Machine-learning estimates, not calculations

At the ML-r²SCAN+rVV10 level, Fm-3m PaAs(100) on Pnma IrGe(001) shows a work of separation per unit area of 2.2 J/m².

According to ML-r²SCAN+rVV10, Pnnm Zr2Se(110) on P63/mmc PdTe(0001) has a work of separation per unit area of 3.2 J/m².

According to ML-r²SCAN+rVV10, a TbMg(110)/LaPt2(111) stack has a work of separation per unit area of 2.3 J/m².

According to ML-r²SCAN+rVV10, a TmIn3(110)/LuN(100) stack (remark: this method failed a lab check: work of separation) has a work of separation per unit area of 1.2 J/m².

At the ML-r²SCAN+rVV10 level, Fm-3m PbF2(110) on I-42d CuInSe2(110) shows a work of separation per unit area of 0.6 J/m².

According to ML-r²SCAN+rVV10, a Rh2S3(001)/AlSb(110) stack has a work of separation per unit area of 1.7 J/m².

According to ML-r²SCAN+rVV10, Pnma Ca2Si(001) on P4mm PbTiO3(100) has a work of separation per unit area of 2.1 J/m².

According to ML-r²SCAN+rVV10, I41md NbAs(001) on Pm-3m Ti3InN(110) has a work of separation per unit area of 4.2 J/m².

At the ML-r²SCAN+rVV10 level, a Bi2O2Te(101)/KLuS2(0001) stack shows a work of separation per unit area of 0.7 J/m².

At the ML-r²SCAN+rVV10 level, Cmcm HfSi2(010) on Pm-3m ScPt3(100) shows a work of separation per unit area of 4.6 J/m².

At the ML-r²SCAN+rVV10 level, P63/mmc AlTi4N3(0001) on Fm-3m SrTe(100) (remark: this method failed a lab check: work of separation) shows a work of separation per unit area of 1.3 J/m².

At the ML-r²SCAN+rVV10 level, a Li(111)/HfS2(0001) stack (remark: this method failed a lab check: work of separation) shows a work of separation per unit area of 1.4 J/m².

At the ML-r²SCAN+rVV10 level, Pm-3n W(110) on P6/mmm LaZn5(11-21) shows a work of separation per unit area of 3.4 J/m².

At the ML-r²SCAN+rVV10 level, a Cu6Sn5(001)/Ag(100) stack shows a work of separation per unit area of 1.9 J/m².

At the ML-r²SCAN+rVV10 level, a TaN(10-10) [P-6m2]/AuSn4(010) stack shows a work of separation per unit area of 0.9 J/m².

According to ML-r²SCAN+rVV10, a TiIr3(111)/CdTe(111)B stack (remark: this method failed a lab check: work of separation) has a work of separation per unit area of 2 J/m².

At the ML-r²SCAN+rVV10 level, an Ir2Si(010)/ScRh3(100) stack shows a work of separation per unit area of 4.5 J/m².

At the ML-r²SCAN+rVV10 level, an Au(100)/BaI2(101) stack (remark: this method failed a lab check: work of separation) shows a work of separation per unit area of 0.7 J/m².

At the ML-r²SCAN+rVV10 level, Fm-3m Co2MnAl(110) on P63/mmc Ti(0001) shows a work of separation per unit area of 4.7 J/m².

At the ML-r²SCAN+rVV10 level, I41md TaAs(001) on C2/c LiTa3O8(110) (remark: this method failed a lab check: work of separation) shows a work of separation per unit area of 0.6 J/m².

According to ML-r²SCAN+rVV10, a TiRu(100)/Ga2AsP(100) [zincblende (110)] stack (remark: this method failed a lab check: work of separation) has a work of separation per unit area of 3.4 J/m².

At the ML-r²SCAN+rVV10 level, a Ni(110)/β-W(100) stack shows a work of separation per unit area of 5.3 J/m².

According to ML-r²SCAN+rVV10, a NbSb2(20-1)/PtSi(011) stack has a work of separation per unit area of 1.7 J/m².

At the ML-r²SCAN+rVV10 level, a V3Si(100)/WSi2(001) stack shows a work of separation per unit area of 4.4 J/m².

According to ML-r²SCAN+rVV10, a Ti(0001)/ZrTe3(001) stack has a work of separation per unit area of 2.2 J/m².

At the ML-r²SCAN+rVV10 level, a Nb3Al2C(100)/SiO2(001) [P41212] stack (remark: this method failed a lab check: work of separation) shows a work of separation per unit area of 2.7 J/m².

At the ML-r²SCAN+rVV10 level, a PdAs2(110)/As2Se3(010) stack (remark: this method failed a lab check: work of separation) shows a work of separation per unit area of 0.5 J/m².

At the ML-r²SCAN+rVV10 level, Ibam Ti6Ge5(110) on Pnma PbBr2(001) (remark: this method failed a lab check: work of separation) shows a work of separation per unit area of 1.2 J/m².

At the ML-r²SCAN+rVV10 level, a CuAl2(101)/Ag3Sn(001) stack shows a work of separation per unit area of 1.9 J/m².

According to ML-r²SCAN+rVV10, a Ta4N5(100)/LaAsTe(100) stack (remark: this method failed a lab check: work of separation) has a work of separation per unit area of 1.3 J/m².

According to ML-r²SCAN+rVV10, a K3AuO(110)/cubic ZrO2(110) stack has a work of separation per unit area of 1.4 J/m².

According to ML-r²SCAN+rVV10, a NbIr3(110)/LiGa(111) stack has a work of separation per unit area of 3.8 J/m².